a largely disordered MoTl/amorphous HfSiO₄ gate stack was studied in ML-r²SCAN (remark: a learned potential made the glass; this method failed a lab check), where its effective metal work function equals 4.1 eV. hexagonal Mg₃InN₃ [P6₃/mmc, hexagonal] was studied in ML-r²SCAN, where its compression modulus equals 120 GPa.